Estimated by a model fitted to DFT

[ML-predicted HSE06] rutile SnO2 [P42/mnm], Fe occupying one Sn site and the Sb-on-Sn substitution on neighbouring sites: pair binding energy at total charge +1 = 0.11 eV
[estimated r2SCAN] bcc Mo, Mo-site I with an adjacent Mo vacancy: migration barrier = 1.7 eV
[ML-estimated DFT-HSE06] monoclinic HfO2 [P21/c], interstitial O next to interstitial vanadium (V, which isn't a vacancy) (remark: shallow levels aren't counted): (−/2−) level relative to the valence band maximum = 4.57 eV
[ML-predicted HSE06] 4H-SiC, F on the C site next to a Mg atom occupying a Si site (remark: shallow levels aren't counted): ε(0/-1) measured down from the conduction band edge = 1.26 eV
[ML-predicted r2SCAN] Au, Sn_Au bound to a nearest-neighbour Au vacancy, fcc: energy barrier for diffusion (excluding formation) = 0.53 eV
[ML-HSE06] β-Ga2O3, Ge_Ga-Te_O complex (remark: shallow levels aren't counted): +3/+1 level, VBM-referenced = 1.16 eV
[ML-predicted HSE06] silicon, O on Si's site next to interstitial Na: pair binding energy for a Fermi level at the conduction band's bottom = 1.44 eV
[ML-estimated r2SCAN] zinc-blende GaAs, Nb interstitial with charge +2: long-range migration barrier = 1.84 eV